Estimated by a model fitted to DFT

Task: estimate the ML-estimated r²SCAN+rVV10 result for P63/mmc Zr(0001) on I-42d CuGaSe2(101) (remark: this method failed a lab check: work of separation).
Answer: ideal work of separation (W_sep) 2.53 J/m²

Task: estimate the ML-estimated r²SCAN+rVV10 result for tetragonal Hf5Te4 (100) deposited on cubic HoTl (110).
Answer: ideal work of separation (W_sep) 1.23 J/m²

Task: estimate the ML-estimated r²SCAN+rVV10 result for Pm-3m Sc3InN(100) on I41md NbP(001).
Answer: ideal work of separation (W_sep) 3.14 J/m²

Q: What does ML-estimated r²SCAN+rVV10 give for body-centered cubic W (100) deposited on tetragonal Hf3Si2 (100)?
A: The ideal work of separation (W_sep) is 5.12 J/m².